V₂MnCa₅O₁₃ (P3̄c1), 300 K
functional: ML-DFT (r2SCAN)
median free path ℓ of the phonons that carry heat: 6.3 nm

MgSeS (P6₃mc), 300 K
functional: ML-r2SCAN+rVV10
median free path ℓ of the phonons that carry heat: 25.8 nm

Ag₂Sc₂Zr₃Te₄Se₁₆O (R3), 300 K
functional: ML-DFT (r2SCAN)
median free path ℓ of the phonons that carry heat: 10.3 nm

CsScSe2 (R-3m), at 300 K
functional: ML-r2SCAN+rVV10
median free path ℓ of the phonons that carry heat: 13.6 nm

AgNaF₆ (R3̄), 300 K
functional: ML-DFT (r2SCAN)
median free path ℓ of the phonons that carry heat: 8.6 nm

SrHo2CuO5 (Pnma), at 300 K
functional: ML-DFT (r2SCAN)
median free path ℓ of the phonons that carry heat: 44 nm

AlBa₃P₃ (Cmce), 300 K
functional: ML-r2SCAN+rVV10
median free path ℓ of the phonons that carry heat: 45 nm

NbNO₄ (I4̄m2), 300 K
functional: ML-r2SCAN+U
median free path ℓ of the phonons that carry heat: 12.3 nm

InMnCe₃S₇ (P6₃), 300 K
functional: ML-DFT (r2SCAN)
median free path ℓ of the phonons that carry heat: 34.8 nm

LaGeF₇ (P2/m), 300 K
functional: ML-DFT (r2SCAN)
median free path ℓ of the phonons that carry heat: 8.6 nm

CsSbCr₄S₈ (F4̄3m), 300 K
functional: ML-DFT (r2SCAN)
median free path ℓ of the phonons that carry heat: 21.1 nm

Sc2InIO8 (Cmmm), at 300 K
functional: ML-DFT (r2SCAN)
median free path ℓ of the phonons that carry heat: 47 nm

ZnCa₃Te₄ (P4̄3m), 300 K
functional: ML-r2SCAN+rVV10
median free path ℓ of the phonons that carry heat: 14.7 nm

SrCa2GeS4 (P3m1), at 300 K
functional: ML-DFT (r2SCAN)
median free path ℓ of the phonons that carry heat: 10.1 nm

HgAg₂BaF₁₂ (R3̄), 300 K
functional: ML-DFT (r2SCAN)
median free path ℓ of the phonons that carry heat: 7.9 nm

Be₂ZnCdTe₄ (I4̄), 300 K
functional: ML-r2SCAN+rVV10
median free path ℓ of the phonons that carry heat: 163 nm